formula; space group; system; method; remark; defect formation energy of the 0 charge state for E_F at the valence band edge [eV]
MgP2O6; C2/c; O self-interstitial, in the growth that favours it most; ML-r2SCAN with HSE06 band edges; further charges may be stable; 3.65
Mg2SnGeP4; I-4; Sn on the Ge site, in the growth that favours it most; ML-r2SCAN with HSE06 band edges; further charges may be stable; 0.04
Cu2CdSnSe2S2; Fmm2; H interstitial, in the growth that favours it most; ML-r2SCAN with HSE06 band edges; further charges may be stable; 1.69
Sc2SeS2; Immm; Sm on Sc's site, in the growth that favours it most; ML-r2SCAN with HSE06 band edges; further charges may be stable; 0.64
TiS2; I4_1/amd; Cu interstitial, in the growth that favours it most; ML-r2SCAN with HSE06 band edges; further charges may be stable; 0.35
Sn5(BO3)3F; Pnma; vacancy on the F sublattice, in the growth that favours it most; ML-r2SCAN with HSE06 band edges; further charges may be stable; 1.49
Cu2ZnGeTe3S; Cm; Zr on Cu's site, in the growth that favours it most; ML-r2SCAN+rVV10 with HSE06 band edges; further charges may be stable; 3.44
Ir2S3; Pbcn; H interstitial, in the growth that favours it most; ML-r2SCAN with HSE06 band edges; further charges may be stable; 2.80
BaTiN2; P4/nmm; Pm atom occupying a Ba lattice site, in the growth that favours it most; ML-r2SCAN with HSE06 band edges; further charges may be stable; 0.34
perovskite SmInO3; -; Hf atom occupying a Sm lattice site, in the growth that favours it most; ML-r2SCAN with HSE06 band edges; further charges may be stable; 2.48
HfTiO4; P2/c; La atom occupying a Ti lattice site, in the growth that favours it most; ML-r2SCAN with HSE06 band edges; further charges may be stable; 4.24
NbFeSb half-Heusler; -; Al atom occupying a Sb lattice site, in the growth that favours it most; ML-r2SCAN with HSE06 band edges; further charges may be stable; 2.18
Ca2MgO3; P-3m1; Ho atom occupying a Ca lattice site, in the growth that favours it most; ML-r2SCAN with HSE06 band edges; further charges may be stable; 1.50
SnSe2; P-3m1; Zn atom occupying a Sn lattice site, in the growth that favours it most; ML-r2SCAN+rVV10 with HSE06 band edges; further charges may be stable; 1.25
Sr6Sb2AsP; P2_1/c; Sn atom occupying an As lattice site, in the growth that favours it most; ML-r2SCAN+rVV10 with HSE06 band edges; further charges may be stable; 1.31
S2MnO4; P4_122; N atom occupying an O lattice site, in the growth that favours it most; ML-r2SCAN with HSE06 band edges; further charges may be stable; 3.33
Ag2CdSnSeS3; Cm; Sb on Sn's site, in the growth that favours it most; ML-r2SCAN+rVV10 with HSE06 band edges; further charges may be stable; 0.94
CdSiAsP; Cc; C on As's site, in the growth that favours it most; ML-r2SCAN with HSE06 band edges; further charges may be stable; 3.01
Ta4Co5As5; I-4; Al atom occupying an As lattice site, in the growth that favours it most; ML-r2SCAN with HSE06 band edges; further charges may be stable; 1.62
MgCaSn2As4; I-4; Ag atom occupying a Ca lattice site, in the growth that favours it most; ML-r2SCAN+rVV10 with HSE06 band edges; further charges may be stable; 1.11
SrInAlSe4; P4/nbm; In on the Al site, in the growth that favours it most; ML-r2SCAN with HSE06 band edges; further charges may be stable; 0.12
KZr2SbSe6; P-31m; Sb on the Zr site, in the growth that favours it most; ML-r2SCAN+rVV10 with HSE06 band edges; further charges may be stable; 0.50
Zr2N2Se; P63/mmc; O on N's site, in the growth that favours it most; ML-r2SCAN with HSE06 band edges; further charges may be stable; -0.09
TbSi3N5; P2_12_12_1; Si self-interstitial, in the growth that favours it most; ML-r2SCAN with HSE06 band edges; further charges may be stable; 5.30
W7MoS16; P-6m2; vacancy on the Mo sublattice, in the growth that favours it most; ML-r2SCAN+rVV10 with HSE06 band edges; further charges may be stable; 4.27
In8As7P; F-43m; Co atom occupying an In lattice site, in the growth that favours it most; ML-r2SCAN+rVV10 with HSE06 band edges; further charges may be stable; 1.80
Al4GeO8; C2/m; N on O's site, in the growth that favours it most; ML-r2SCAN with HSE06 band edges; further charges may be stable; 3.32
BaP10; Cmc2_1; Ge atom occupying a P lattice site, in the growth that favours it most; ML-r2SCAN with HSE06 band edges; further charges may be stable; 1.00
BeZnSi2As4; I-4; vacancy on the As sublattice, in the growth that favours it most; ML-r2SCAN with HSE06 band edges; further charges may be stable; 2.57
Cu2MgGeTeS3; Cm; Cu vacancy, in the growth that favours it most; ML-r2SCAN+rVV10 with HSE06 band edges; further charges may be stable; 0.92
RaTeS3; Pnma; Cl atom occupying a S lattice site, in the growth that favours it most; ML-r2SCAN+rVV10 with HSE06 band edges; further charges may be stable; 1.18
SrTaF7; P2_1/m; W atom occupying a Ta lattice site, in the growth that favours it most; ML-r2SCAN with HSE06 band edges; further charges may be stable; 0.13